ML-r²SCAN+rVV10 predicts that a Ta (110)/TaB (111) stack has an equilibrium interfacial distance d<sub>0</sub> of 1.85 angstrom.
ML-r²SCAN+rVV10 gives a Li (110)/tetragonal zirconia-structured ZrO<sub>2</sub> (001) stack an equilibrium interfacial distance d<sub>0</sub> of 1.24 angstrom.
ML-r²SCAN+rVV10 gives a W (110)/CoSi<sub>2</sub> (111) stack an equilibrium interfacial distance d<sub>0</sub> of 1.97 angstrom.
ML-r²SCAN+rVV10 predicts that a Sn (100)/LaScO<sub>3</sub> (100) stack has an equilibrium interfacial distance d<sub>0</sub> of 2.18 angstrom.
ML-r²SCAN+rVV10 gives CuPd(110) on PtCoO2(01−12) (delafossite structure) an equilibrium interfacial distance d<sub>0</sub> of 1.83 angstrom.
ML-r²SCAN+rVV10 gives Cu3Au(111) on GeO2(100) (rutile structure) an equilibrium interfacial distance d<sub>0</sub> of 2.18 angstrom.
ML-r²SCAN+rVV10 predicts that a CuAu (101)/MgF<sub>2</sub> (101) stack has an equilibrium interfacial distance d<sub>0</sub> of 2.34 angstrom.
ML-r²SCAN+rVV10 predicts that a CuZn (110)/WSi<sub>2</sub> (110) stack has an equilibrium interfacial distance d<sub>0</sub> of 2.16 angstrom.
ML-r²SCAN+rVV10 gives an Os (0001)/HfSiO<sub>4</sub> (101) stack an equilibrium interfacial distance d<sub>0</sub> of 2.28 angstrom.
ML-r²SCAN+rVV10 gives a CuAu (101)/Bi<sub>2</sub>O<sub>3</sub> (−101) stack an equilibrium interfacial distance d<sub>0</sub> of 2.16 angstrom.
ML-r²SCAN+rVV10 gives a Rh (001)/LiF (110) stack an equilibrium interfacial distance d<sub>0</sub> of 2.38 angstrom.
ML-r²SCAN+rVV10 gives a NiAl (110)/LaScO<sub>3</sub> (100) stack an equilibrium interfacial distance d<sub>0</sub> of 1.97 angstrom.
ML-r²SCAN+rVV10 predicts that an Al<sub>3</sub>Sc (111)/Nb<sub>2</sub>O<sub>5</sub> (110) stack has an equilibrium interfacial distance d<sub>0</sub> of 1.40 angstrom.
ML-r²SCAN+rVV10 gives a Cu (001)/B-terminated TaB<sub>2</sub> (0001) stack an equilibrium interfacial distance d<sub>0</sub> of 1.81 angstrom.
ML-r²SCAN+rVV10 predicts that Cd(0001) on Ta-ended TaN(0001) (ε-TaN structure) has an equilibrium interfacial distance d<sub>0</sub> of 2.25 angstrom.
ML-r²SCAN+rVV10 gives a Pb (111)/TeO<sub>2</sub> (100) stack an equilibrium interfacial distance d<sub>0</sub> of 2.77 angstrom.
ML-r²SCAN+rVV10 predicts that a Bi (0001)/GaPO<sub>4</sub> (01−12) stack has an equilibrium interfacial distance d<sub>0</sub> of 2.13 angstrom.
ML-r²SCAN+rVV10 gives a Tl (0001)/WC-terminated W<sub>2</sub>C (110) stack an equilibrium interfacial distance d<sub>0</sub> of 1.96 angstrom.
ML-r²SCAN+rVV10 predicts that a Rh (001)/TeO<sub>2</sub> (100) stack has an equilibrium interfacial distance d<sub>0</sub> of 1.75 angstrom.
ML-r²SCAN+rVV10 gives Fe(110) on SrF2(110) (fluorite structure) an equilibrium interfacial distance d<sub>0</sub> of 2.36 angstrom.
ML-r²SCAN+rVV10 gives a Co (0001)/ScB<sub>2</sub> (10−11) stack an equilibrium interfacial distance d<sub>0</sub> of 1.74 angstrom.
ML-r²SCAN+rVV10 gives a Ta (110)/corundum-structured Ga<sub>2</sub>O<sub>3</sub> (01−12) stack an equilibrium interfacial distance d<sub>0</sub> of 1.45 angstrom.
ML-r²SCAN+rVV10 gives a Cu (001)/PdCoO<sub>2</sub> (01−12) stack an equilibrium interfacial distance d<sub>0</sub> of 1.66 angstrom.
ML-r²SCAN+rVV10 predicts that a CuZn (110)/Ti-terminated TiB<sub>2</sub> (0001) stack has an equilibrium interfacial distance d<sub>0</sub> of 2.19 angstrom.
ML-r²SCAN+rVV10 predicts that Cr(110) on OsB2(110) (ruthenium diboride structure) has an equilibrium interfacial distance d<sub>0</sub> of 1.75 angstrom.
ML-r²SCAN+rVV10 gives a Ru (0001)/LaOCl (001) stack an equilibrium interfacial distance d<sub>0</sub> of 2.37 angstrom.
ML-r²SCAN+rVV10 gives Ir(111) on Ta2Si(101) (CuAl2 structure) an equilibrium interfacial distance d<sub>0</sub> of 1.91 angstrom.
ML-r²SCAN+rVV10 gives a Re (0001)/BeAl<sub>2</sub>O<sub>4</sub> (101) stack an equilibrium interfacial distance d<sub>0</sub> of 1.71 angstrom.
ML-r²SCAN+rVV10 predicts that a Cu (001)/ZrSi (111) stack has an equilibrium interfacial distance d<sub>0</sub> of 1.26 angstrom.
ML-r²SCAN+rVV10 predicts that Pd(001) on NiGe(210) (MnP structure) has an equilibrium interfacial distance d<sub>0</sub> of 1.46 angstrom.
ML-r²SCAN+rVV10 predicts that a W (110)/rock salt-structured TaN (110) stack has an equilibrium interfacial distance d<sub>0</sub> of 2.04 angstrom.
ML-r²SCAN+rVV10 predicts that a Ti (0001)/BaO (001) stack has an equilibrium interfacial distance d<sub>0</sub> of 2.08 angstrom.